Estimates from a network trained on simulations for possibly hypothetical materials (not simulated directly)

1. ScAs/SiGe(110) metal-semiconductor junction: ML-r2SCAN interface energy 1.03 J/m²
2. monoclinic Y8Co2GeC5Se2 (C2, monoclinic): ML-r2SCAN bulk modulus 98 GPa
3. monoclinic Zr18Al4Cu3Pt2 (Cm, monoclinic): ML-r2SCAN plasma frequency 1.92 eV
4. monoclinic Nb2MoTe4(010) surface (Cm, monoclinic): ML-r2SCAN+rVV10 work function 4.65 eV
5. Sr3V6Sn3Ge4Se22 (P-1), at 300 K: ML-r2SCAN+rVV10 isotopically pure lattice thermal conductivity 0.70 W/(m K)
6. monoclinic Ir10Rh5Se16O8 (Pc, monoclinic), neutral vacancy on the Rh sublattice (V_Rh), Rh-rich conditions: ML-r2SCANh formation energy 1.10 eV
7. monoclinic La8Hf4Bi7As5O50 (Pm, monoclinic): ML-r2SCAN static dielectric constant 20.5
8. triclinic PtBi2OsSb4S4 (P1, triclinic), temperature: 300: ML-r2SCAN mean lattice thermal conductivity with one isotope of each element at 300 K by the Boltzmann equation in r2SCAN 5.7 W/(m K)
9. P42/mnm IrO2(100) on Fm-3m LiF(100): ML-r2SCAN+rVV10 (remark: this method failed a lab check) work of separation 0.86 J/m²
10. Sc4SnSiN (Cmcm): ML-r2SCAN phonon-limited resistivity at 300 K 79 μΩ cm
11. amorphous SiO2/HfO2 gate stack with 75% Ac–25% Ce oxide dipole layer: ML-r2SCAN (remark: a learned potential made the glass; this method failed a lab check; the HfO2 is largely crystalline) threshold shift -0.563 V
12. orthorhombic NaBaLaWO6 (Pnnn, orthorhombic): ML-r2SCAN (remark: without LO-TO splitting) highest zone-center phonon frequency 841 cm-1